Wherever a method is named below, the value is a machine-learned estimate of what it would give, not a calculation or measurement. Some random noise has been added.

Within ML-estimated HSE06, the sequential binding energy (energy with which the preformed neutral cluster holds one further neutral interstitial) for a single N4V defect in silicon after capturing the Zn interstitial comes to about 1.6 eV.
The entry for a complex of Pt at a site normally held by Ge and a single Ru atom replacing Si at nearest-neighbour separation in SiGe (F-43m) records the ML-estimated HSE06 binding energy (drop in energy from two distant neutral defects to one neutral pair) as about -0.1 eV.
For O substituting for Ge and a single C interstitial side by side in germanium (remark: all defects neutral), we find the ML-estimated HSE06 defect-pair binding energy to be about 3.0 eV.
The ML-estimated HSE06 neutral complex binding energy for the nearest-neighbour configuration of substitutional vanadium on the Si site and substitutional Ni on the Ge site in SiGe (F-43m) is 1.7 eV.
Within ML-estimated HSE06, the neutral-state binding energy for the O_i defect and one Ta atom in an interstitial position in adjacent positions in the silicon lattice comes to 0.81 eV.
What does ML-estimated HSE06 give for the neutral-pair binding energy of the 1NN complex of Sn on a host lattice site with interstitial Pd in silicon? 0.0 eV.
